Surrogate-model predictions for materials that may not exist (not simulated directly).

## 1L-BiOI/1T-TaSe₂ interface
ML-r²SCAN+rVV10 results
unrelaxed work of separation: 0.24 J/m²

## Ca₂TiTcO₆ (space group P2₁/c), (012) slab
ML-RPBE results
adsorption energy of H by RPBE: -0.70 eV

## 1L-SnSe₂/ruthenium(101̄0) interface
ML-r²SCAN+rVV10 with HSE06 band edges results
remark: this method failed a lab check
electron barrier: 0.38 eV

## Ta3AgAl2C (space group Fd-3m), (100) surface
ML-r²SCAN results
work function: 4.11 eV

## U₂CoSi₄W₂ (space group P2₁/c)
ML-r²SCAN results
formation energy: -0.40 eV/atom

## Sc₅SiTe₄ (space group R3̄m)
ML-r²SCAN+rVV10 results
shear modulus: 41.7 GPa

## Y₃CaC₄ (space group C2/m)
ML-r²SCAN results
resistivity at 300 K: 58 μΩ cm

## La₄H₁₂CaO₁₀ (space group P1̄), (001) slab
ML-r²SCAN+rVV10 results
surface energy: 0.40 J/m2

## a-Ti₀.₇Zr₀.₃O₁.₄₅N₀.₃₆ on a gallium nitride substrate
ML-r²SCAN with hybrid band edges results
remark: a learned potential made the glass; this method failed a lab check
electron barrier: 0.31 eV

## Rb3AlSi2 (space group P41212)
ML-HSE06 results
predicted band gap: 1.29 eV

## Pa₄AlSnC₂ (space group P6̄m2), (0001) slab
an ML model of the study of adsorption in HSE06+D4 (starting from r²SCAN's structures) results
adsorption energy of H by HSE06+D4: -1.31 eV

## sodium selenide (111)/potassium lutetium sulfide (0001) stack
ML-r²SCAN+rVV10 results
remark: this method failed a lab check
work of separation: 0.60 J/m²

## amorphous Ge₅₄S₃₈Ga₈
an ML model of a learned potential results
density: 3.97 g/cm³

## AlGa₂FeAg₄O₈ (space group C2), at 300 K
ML-r²SCAN+U results
isotopically pure lattice thermal conductivity: 9.9 W/(m K)

## Pt alloyed with S (T = 450 K)
ML-r²SCAN results
free energy of segregation to grain boundaries: -1.27 eV

## Cs₁₂Rb₈Bi₅Sb₉N₆ (space group P1̄), V_Sb defect, in the growth that favours it most
ML-r²SCAN+rVV10 with HSE06 band edges results
remark: further charges may be stable
formation energy with Fermi level in mid gap: 1.09 eV

## Sr₂PN₃ (space group Cmce), P_Sr defect
ML-DD-RSH-CAM results
remark: further charges may be stable
transition level above valence band (0/-1): 2.64 eV

## tantalum(110)/manganese aluminum (201) stack
ML-r²SCAN+rVV10 results
remark: this method failed a lab check
work of separation: 4.09 J/m²

## amorphous Co₅₈B₃₂Mg₁₀
ML-r²SCAN results
remark: a learned potential made the glass; the modulus is about 15% above a fully relaxed glass's
Young's modulus: 180 GPa

## cubic cadmium selenide (110)/potassium bromide (100) stack
ML-r²SCAN+rVV10 with HSE06 band edges results
valence offset (film less substrate): 1.56 eV

## ZnIn₂GeP₄ (space group I4̄2m), (103) slab
ML-RPBE results
adsorption energy of O by RPBE: 0.29 eV

## amorphous Te21Ge11Ga6Se62
an ML model of a learned potential results
density: 4.55 g/cm³

## CsSeO₂Cl (space group P2₁/m), (100) slab
ML-r²SCAN results
surface energy: 0.13 J/m2

## Cu₄Ta₄Au₅ (space group I4/m)
ML-r²SCAN results
plasma frequency: 3.25 eV